However they are worded, all statements below give machine-learned estimates of the named method's results, not calculations or measurements. Some random noise has been added.

For the interface between W(110) and bixbyite-type Sc2O3(110) containing 5.9e14 atoms/cm² of Ti (remark: this method failed a lab check: a work of adhesion's change between two substrates), we find the ML-estimated r2SCAN+rVV10 work of separation (relaxed separated slabs minus the joined interface, per unit area, with the impurity on its preferred side) to be 3.1 J/m2.
Within ML-estimated HSE06, the defect-defect binding energy for the 1NN complex of interstitial Na with the Mn interstitial in zinc-blende ZnS (remark: all defects neutral) comes to 0.8 eV.
For an interface holding 4.1 atoms/nm² of B between NiAl(110) and Mo2C(111) (ζ-Fe2N structure) (remark: this method has passed no lab check, and failed one on pairs that react), the relaxed interfacial work of separation at the ML-estimated r2SCAN+rVV10 level of theory is about 3.4 J/m2.
The entry for Ga on a host lattice site at the junction of Ta and Ge(111) (remark: an idealized interface) records the ML-estimated r2SCAN interface segregation energy as 0.1 eV.
What does ML-estimated r2SCAN give for the best-site segregation energy of a substitutional Sn atom located at the Si(001)/Ti2Cu3 boundary (remark: an idealized interface)? -0.48 eV.
With the ML-estimated HSE06 functional, the binding energy (separated minus paired, all defects neutral) for an extra Zr atom between lattice sites as a nearest neighbour of F substituting for Te in zinc-blende ZnTe works out to 1.4 eV.
If ML-estimated HSE06 is used for interstitial N attached to a monovacancy with four Se substituted in its first shell in Si (Fd-3m) (remark: all defects neutral), the resulting binding energy of the added interstitial is about 0.3 eV.
The ML-estimated HSE06 number for the overall binding energy of the SSeV cluster in silicon (remark: all defects neutral) is about 5.4 eV.
Question: For MgO(001) (rock salt structure) covered first with 3.1e14 atoms/cm² of H and then with Mg(0001) (remark: not checked against measurements), what is the work of adhesion (energy per area to part the interface into relaxed surfaces, leaving the impurity where the energy is lower) in ML-estimated r2SCAN? Answer: 0.40 J/m2.
Question: For an interface between HfIr3 and Si(001) containing one Na atom in an interstitial position (remark: an idealized interface), what is the segregation energy per dopant atom in ML-estimated r2SCAN? Answer: -1.9 eV.
Entry for Ta at an interstitial site at the boundary between Si(111) and a film of VCoSi (remark: an idealized interface): ML-estimated r2SCAN segregation energy (final minus initial energy as the dopant leaves the semiconductor interior for the best interface site) = -2.6 eV.
The value we adopt for the ML-estimated HSE06 neutral complex binding energy of an extra Ti atom between lattice sites immediately neighbouring an interstitial Co atom in Ge is 1.7 eV.
According to ML-estimated r2SCAN+rVV10, the relaxed work of separation (impurity left on the energetically preferred surface) for W(110)/Fe2P-type Pd2Si(10-11) with B at a dose of 4.7e14 cm^-2 between film and substrate (remark: this method has passed no lab check, and failed one on pairs that react) equals about 3.64 J/m2.
The entry for Cl at a site normally held by As directly beside a vacancy on the Ga sublattice in In0.5Ga0.5As, with In and Ga in alternate (001) planes (the real alloy is mostly random) records the ML-estimated HSE06 pair binding energy (energy of the isolated neutral defects minus that of the neutral pair) as about 2.32 eV.
What does ML-estimated r2SCAN give for the solute segregation energy (energy with the dopant at its preferred interface site less that with it in the semiconductor) of the Se_Ge substitutional defect in the interfacial region of Ti/Ge(001) (remark: an idealized interface)? about -3.4 eV.
ML-estimated HSE06 puts the pair stabilization energy (energy saved by combining two neutral defects into a neutral complex) for the centre in 3C-SiC resulting from the capture of interstitial Na by the V_Si defect at 6.30 eV.
